A fitted model's guesses for real and hypothetical materials (not calculations):

According to ML-r2SCAN meta-GGA, La2Rh2Sn (P4/mbm) has a reflectance at 450 nm of 54 %.
According to ML-r2SCAN meta-GGA, trigonal HfNb3Zn8 (P3m1, trigonal) has a reflectance at 450 nm of 49 %.
According to ML-r2SCAN meta-GGA, Yb2NbIr3Au3 (Pmm2) has a reflectance at 450 nm of 54 %.
At the ML-r2SCAN meta-GGA level, orthorhombic Ag4Au2Ru (Cmmm, orthorhombic) shows a reflectance at 450 nm of 64 %.
According to ML-r2SCAN meta-GGA, Zr2VB6 (P6/mmm) has a reflectance at 450 nm of 47 %.
At the ML-r2SCAN meta-GGA level, TiTaW (C2/m) shows a reflectance at 450 nm of 50 %.
According to ML-r2SCAN meta-GGA, TiRh6Ta (Cmmm) has a reflectance at 450 nm of 65 %.
At the ML-r2SCAN meta-GGA level, tetragonal ordered Zr2Sc3Ta0.5Nb1.5GaO2 (P4/mmm, tetragonal) shows a reflectance at 450 nm of 51 %.
At the ML-r2SCAN meta-GGA level, tetragonal HoGa3Co3Ni (P4/mmm, tetragonal) shows a reflectance at 450 nm of 44 %.
At the ML-r2SCAN meta-GGA level, tetragonal HfAlGaCo3 (I-42m, tetragonal) shows a reflectance at 450 nm of 47 %.
According to ML-r2SCAN meta-GGA, Ba3Au2Sn2 (F-43m) has a reflectance at 450 nm of 42 %.
According to ML-r²SCAN+rVV10, orthorhombic Cu2SnTeS2 (Cmc21, orthorhombic) has a reflectance at 450 nm of 31 %.
At the ML-r2SCAN meta-GGA level, tetragonal CaMgAgAu2 (I-4m2, tetragonal) shows a reflectance at 450 nm of 64 %.
At the ML-r2SCAN meta-GGA level, La2Cu2Sn3 (C2/m) shows a reflectance at 450 nm of 52 %.
According to ML-r2SCAN meta-GGA, Ca18LaAg4Pd7 (Ima2) has a reflectance at 450 nm of 49 %.
According to ML-r2SCAN meta-GGA, Sc2Rh2O7 (Fd-3m) has a reflectance at 450 nm of 26 %.
At the ML-r2SCAN meta-GGA level, monoclinic Sc12Co6CuAg2 (C2, monoclinic) shows a reflectance at 450 nm of 51 %.
At the ML-r2SCAN meta-GGA level, monoclinic Ag5GaCd6 (C2/m, monoclinic) shows a reflectance at 450 nm of 78 %.
According to ML-r2SCAN meta-GGA, tetragonal Mg2Ba3AuSb4 (P-4m2, tetragonal) has a reflectance at 450 nm of 41 %.
According to ML-r2SCAN meta-GGA, trigonal Ti8CuRuPtRh (P312, trigonal) has a reflectance at 450 nm of 54 %.
According to ML-r2SCAN meta-GGA, TiNi9Sn2 (P4/mmm) has a reflectance at 450 nm of 55 %.
According to ML-r2SCAN meta-GGA, orthorhombic Ti3Au2Al3 (Pmmm, orthorhombic) has a reflectance at 450 nm of 46 %.
At the ML-r²SCAN+rVV10 level, trigonal La3PS2 (P-3m1, trigonal) shows a reflectance at 450 nm of 23 %.
At the ML-r2SCAN meta-GGA level, trigonal B2ZrN3 (P-3m1, trigonal) shows a reflectance at 450 nm of 13 %.
According to ML-r2SCAN meta-GGA, LaCu4SnP2 (P4/nmm) has a reflectance at 450 nm of 48 %.
According to ML-r2SCAN meta-GGA, monoclinic Mg8Rh2Y (C2/m, monoclinic) has a reflectance at 450 nm of 61 %.
According to ML-r2SCAN meta-GGA, cubic Mn4Co21B7 (P-43m, cubic) has a reflectance at 450 nm of 54 %.
At the ML-r2SCAN meta-GGA level, monoclinic YNiSn (C2/m, monoclinic) shows a reflectance at 450 nm of 42 %.
At the ML-r2SCAN meta-GGA level, LaRhVSn2 (P21/m) shows a reflectance at 450 nm of 46 %.
According to ML-r2SCAN meta-GGA, BaCoCuSb2 (I-4m2) has a reflectance at 450 nm of 35 %.
At the ML-r2SCAN meta-GGA level, cubic BaPd3Si5 (P213, cubic) shows a reflectance at 450 nm of 52 %.
At the ML-r2SCAN meta-GGA level, orthorhombic HoAu3Al2 (Cmmm, orthorhombic) shows a reflectance at 450 nm of 51 %.